Estimated by a model fitted to DFT

With ML-predicted r2SCAN+rVV10, we obtain for P63/mmc Mg (0001) with a P-6m2 NbN (10-10) overlayer a work of separation per unit area of 1.91 J m⁻².
With ML-predicted r2SCAN+rVV10, we obtain for R-3m KHoS2(10-11) on Pnma SnS(100) a work of separation per unit area of 0.32 J m⁻².
With ML-predicted r2SCAN+rVV10, we obtain for P63/mmc Ho(0001) on P4/mbm V3B2(110) a work of separation per unit area of 4.13 J m⁻².
With ML-predicted r2SCAN+rVV10, we obtain for Pm-3m NbIr3 (110) with an Im-3m Fe (110) overlayer a work of separation per unit area of 5.32 J m⁻².
With ML-predicted r2SCAN+rVV10, we obtain for Pmc21 AlGaN2 (010) [wurtzite (10-10)] with a Cmcm CaTi2O4 (001) overlayer (remark: this method failed a lab check: work of separation) a work of separation per unit area of 2.56 J m⁻².
With ML-predicted r2SCAN+rVV10, we obtain for Im-3m Fe (100) with a P4/mbm Hf3Si2 (100) overlayer a work of separation per unit area of 3.84 J m⁻².
With ML-predicted r2SCAN+rVV10, we obtain for P63/mmc Lu(0001) on P63/mmc K3Bi(10-10) (remark: this method failed a lab check: work of separation) a work of separation per unit area of 0.73 J m⁻².
Calculations on P213 OsSi (100) with an I41md TaAs (001) overlayer with ML-predicted r2SCAN+rVV10 (remark: this method failed a lab check: work of separation) yield a work of separation per unit area of 5.64 J m⁻².
Calculations on P63/mmc Ti2GaN (0001) with a Pm-3m LaCd (111) overlayer with ML-predicted r2SCAN+rVV10 yield a work of separation per unit area of 2.72 J m⁻².
With ML-predicted r2SCAN+rVV10, we obtain for Pnma PtGe(001) on Cmcm La3TaO7(001) (remark: this method failed a lab check: work of separation) a work of separation per unit area of 1.55 J m⁻².
With ML-predicted r2SCAN+rVV10, we obtain for Pm-3n Nb3Pt(100) on P4132 Nb3Al2C(100) a work of separation per unit area of 4.92 J m⁻².
Calculations on R-3m Bi (0001) with a Fd-3m YRh2 (100) overlayer with ML-predicted r2SCAN+rVV10 yield a work of separation per unit area of 2.1 J m⁻².
With ML-predicted r2SCAN+rVV10, we obtain for P-3m1 ZrS2 (0001) with a Fm-3m ThGe (100) overlayer (remark: this method failed a lab check: work of separation) a work of separation per unit area of 0.93 J m⁻².
With ML-predicted r2SCAN+rVV10, we obtain for P63/mmc K3P (10-10) with an I41/amd BaCu2O2 (100) overlayer a work of separation per unit area of 0.85 J m⁻².
With ML-predicted r2SCAN+rVV10, we obtain for Pm-3m ScPt3 (100) with a R-3m PdCoO2 (01-15) overlayer a work of separation per unit area of 3.14 J m⁻².
With ML-predicted r2SCAN+rVV10, we obtain for Ni(001) on MoC(10−10) (tungsten carbide structure) (remark: this method has passed no lab check, and failed one on pairs that react) an interface separation energy of 4.93 J m⁻².